Surrogate-model predictions

Pt (110) [Fm-3m]/IrP3 (100) [Im-3] stack by ML-estimated r2SCAN+rVV10 (remark: this method failed a lab check: work of separation) => work of separation 3.91 J m-2